Surrogate-model predictions

PtSe₂(0001)/HoHg(110) interface
functional: ML-predicted r2SCAN+rVV10
work of separation: 1.68 J/m²

I4/mmm TiH2(112) on Fm-3m NbN(100)
functional: ML-predicted r2SCAN+rVV10
work of separation: 2.62 J/m²

Hf(101̄0)/ZrSiO₄(110) interface
functional: ML-predicted r2SCAN+rVV10
remark: this method failed a lab check: work of separation
work of separation: 1.97 J/m²

Mo(111)/AlP(111)A interface
functional: ML-predicted r2SCAN+rVV10
remark: this method failed a lab check: work of separation
work of separation: 3.59 J/m²

P-43m Cu3NbSe4(110) on Pna21 CdP2(100)
functional: ML-predicted r2SCAN+rVV10
work of separation: 0.76 J/m²

LaPd₃(100)/Pd₁₃Te₃(100) interface
functional: ML-predicted r2SCAN+rVV10
work of separation: 3 J/m²

β-Co(100)/Au(100) interface
functional: ML-predicted r2SCAN+rVV10
work of separation: 3.36 J/m²

MoP₂(010)/NbGe₂(101̄1) interface
functional: ML-predicted r2SCAN+rVV10
work of separation: 2.08 J/m²

P4/mmm CoPt(101) on Pmn21 Te2SO7(110)
functional: ML-predicted r2SCAN+rVV10
remark: this method failed a lab check: work of separation
work of separation: 1.01 J/m²

I41md TaP(103) on Im-3m Cr(110)
functional: ML-predicted r2SCAN+rVV10
work of separation: 3.64 J/m²

PrHg(100)/FeNi₃(100) interface
functional: ML-predicted r2SCAN+rVV10
work of separation: 3.65 J/m²

TiSe₂(0001)/cubic GeTe(111) interface
functional: ML-predicted r2SCAN+rVV10
remark: this method failed a lab check: work of separation
work of separation: 0.37 J/m²

I4/mmm MoSi2(110) on Fd-3m LiZn(111)
functional: ML-predicted r2SCAN+rVV10
work of separation: 1.9 J/m²

HfSi(110)/Er(0001) interface
functional: ML-predicted r2SCAN+rVV10
work of separation: 2.83 J/m²

HfSiO₄(101)/tetragonal GeO₂(100) interface
functional: ML-predicted r2SCAN+rVV10
work of separation: 0.56 J/m²

I4/mmm Bi2O2Te(112) on Fm-3m PbS(111)
functional: ML-predicted r2SCAN+rVV10
work of separation: 0.49 J/m²

WB(001)/Ni₂Ge(001) interface
functional: ML-predicted r2SCAN+rVV10
work of separation: 4.21 J/m²

Ti₂InN(0001)/NaMgF₃(001) interface
functional: ML-predicted r2SCAN+rVV10
remark: this method failed a lab check: work of separation
work of separation: 1.01 J/m²

Pnnm Pd2B(110) on Pm-3m BaMoO3(100)
functional: ML-predicted r2SCAN+rVV10
work of separation: 1.59 J/m²

LaSn₃(110)/Au(110) interface
functional: ML-predicted r2SCAN+rVV10
work of separation: 2.22 J/m²

Cs₂PbCl₆(100)/rhombohedral LaAlO₃(011̄2) interface
functional: ML-predicted r2SCAN+rVV10
work of separation: 0.65 J/m²

Pt₂Si(101)/Ta₂Te₃(201̄) interface
functional: ML-predicted r2SCAN+rVV10
work of separation: 0.94 J/m²

Pd₄Se(100)/MgSiAs₂(100) interface
functional: ML-predicted r2SCAN+rVV10
remark: this method failed a lab check: work of separation
work of separation: 2.87 J/m²

tetragonal MoO₂(101)/TiGa₃(001) interface
functional: ML-predicted r2SCAN+rVV10
work of separation: 2.71 J/m²

Ni₃Se₂(011̄2)/MgF₂(110) interface
functional: ML-predicted r2SCAN+rVV10
remark: this method failed a lab check: work of separation
work of separation: 0.25 J/m²

NdTe(100)/YbIn(110) interface
functional: ML-predicted r2SCAN+rVV10
work of separation: 1.08 J/m²

FeAl₃Si₂(100)/YNiSb(110) interface
functional: ML-predicted r2SCAN+rVV10
remark: this method failed a lab check: work of separation
work of separation: 2.2 J/m²

KH(100)/AlP(110) interface
functional: ML-predicted r2SCAN+rVV10
work of separation: 0.53 J/m²

Hf₅Te₄(100)/Gd₂BiO₂(001) interface
functional: ML-predicted r2SCAN+rVV10
work of separation: 1.5 J/m²

Y₂Ge₂O₇(100)/ZnAl₂S₄(111) interface
functional: ML-predicted r2SCAN+rVV10
work of separation: 1.52 J/m²

Pt₂Ge₃(100)/RbCaF₃(110) interface
functional: ML-predicted r2SCAN+rVV10
remark: this method failed a lab check: work of separation
work of separation: 0.74 J/m²

VTc(111)/AlTi₄N₃(0001) interface
functional: ML-predicted r2SCAN+rVV10
work of separation: 4.69 J/m²